Estimates, from a fitted model

For each compound: ML-estimated bandgap [electronvolts]; ML-estimated θ_D [K]; ML-estimated volume per atom [Å³ per atom]; ML-estimated enthalpy of formation [eV/atom]; ML-estimated Young's modulus [gigapascals]
K<sub>3</sub>Na<sub>2</sub>Pr<sub>3</sub>Se<sub>7</sub> (potassium sodium praseodymium selenide) = 2.33, 200, 30, -1.8, 41.9
HoInO3 = 3.72, 407, 13.9, -2.9, 173
NaZnBO<sub>3</sub> = 3.24, 421, 11.3, -2.3, 78
BaCu<sub>0.97</sub>Ni<sub>0.03</sub>Se<sub>2</sub>O<sub>6</sub> = 2.67, 256, 16.2, -1.5, 44.5
Ni<sub>0.98</sub>Nb<sub>0.02</sub>O (nickel niobium oxide) = 3.74, 592, 9.2, -1.3, 227
ScB65.98O0.02 = 1.05, 1301, 7.6, -0.14, 414
Al<sub>0.45</sub>In<sub>0.55</sub>P (aluminum indium phosphide) = 2.30, 371, 23, -0.51, 101
Ce<sub>2</sub>MoO<sub>5</sub> (cerium molybdenum oxide) = 1.25, 394, 14.0, -3.2, 153
TiCd<sub>6</sub>Si<sub>3</sub>Se<sub>12</sub>S<sub>2</sub> = 1.97, 203, 25, -0.72, 44.8
NaTbTe<sub>1.96</sub>Pt<sub>0.04</sub> = 1.91, 192, 31, -1.5, 47.3
BaMo<sub>2</sub>As<sub>2</sub>O<sub>12</sub> = 3.15, 355, 14.1, -2.0, 87
Sc<sub>3</sub>BTeO<sub>9</sub> = 4.49, 568, 11.2, -3.0, 191
KLa(TeS<sub>3</sub>)<sub>2</sub> = 2.00, 199, 27, -0.9, 33.7
LiNb<sub>0.36</sub>Ta<sub>0.64</sub>O<sub>3</sub> (lithium niobium tantalum oxide) (space group R3c) = 4.09, 502, 10.6, -2.9, 188
Pd<sub>0.9</sub>Hg<sub>0.1</sub>GeSe<sub>3</sub> = 1.49, 173, 24, -0.37, 33.9
CdSn0.15Ge0.85As2 (space group I-42d) = 0.54, 244, 25, -0.13, 73